# Approximate values from a learned model for possibly hypothetical materials

formula, symmetry, theory, cohesive energy [eV/atom]
Sr₂CrZrO₆, P2₁/c, ML-r2SCAN meta-GGA, 6.16
Ag3Pt4In7, C2/m, ML-r2SCAN meta-GGA, 3.79
ZnAl2As2S, Pmn21, ML-r2SCAN meta-GGA, 3.62
Ti₁₂Al₈N₃, R32, ML-r2SCAN meta-GGA, 5.14
RuIrCa3, I4mm, ML-r2SCAN meta-GGA, 4.10
ScZn₁₀Si₈W, P4/mmm, ML-r2SCAN meta-GGA, 3.11
Zn7Be8PtS16, P1, ML-r2SCAN meta-GGA, 3.89
Pd₄IrZn₅, P4/mmm, ML-r2SCAN meta-GGA, 3.60
Ti₃Ge₇, Cmcm, ML-r2SCAN meta-GGA, 4.38
Ag₂Ni₃, P3̄m1, ML-r2SCAN meta-GGA, 3.75
RbYbSe₂, P6₃/mmc, ML-r2SCAN+rVV10, 3.97
LaMgPd₂, P4/mmm, ML-r2SCAN meta-GGA, 4.15